Estimates, from a fitted model

Columns: ML-estimated bandgap [eV]; ML-estimated bulk modulus K [GPa]
PtI1.97Se0.03 1.51 21.5
zinc manganese sulfide (Zn₀.₈₈Mn₀.₁₂S) 3.45 75
manganese cobalt zinc oxide (MnCo₅.₉₄Zn₀.₀₆O₈) 1.86 181
sodium gadolinium selenide (NaGdSe₂) 3.02 39.8
potassium gadolinium chloride (KGdCl₄) 5.75 25.2
Na₄NCl 1.92 30.7
Zn0.92Ca0.08O 3.29 132
Na3.95Li0.05HgP2 1.47 26.2
MnTeO4 2.52 123
Na6CrN4 1.57 51
BaYSe₂S₆ 2.10 31.5
K₄.₁₁Fe₀.₈₉TeO₆ 2.42 54
Ba0.2Sr0.3Ca0.3MoPb0.2O4 3.63 70
Na₂.₇Cu₀.₃SbSe₃ 1.64 22.8
La2MgMnO6 2.30 150
barium neodymium copper selenide (BaNdCuSe₃) 1.94 48.0